| Formula | Symmetry | Method | Clamped-ion dielectric permittivity ε(∞) |
|---|---|---|---|
| C3CsF15N6O2Si6 | #8 | ML-r2SCANh | 1.97 |
| FeO3Rb3 | #12 | ML-DFT (r2SCAN) | 3.23 |
| Ba2CrS6Ta | #166 | ML-hybrid DFT (HSE06) | 8.3 |
| YLuIn2C2O2 | P21/c | ML-hybrid DFT (HSE06) | 7.40 |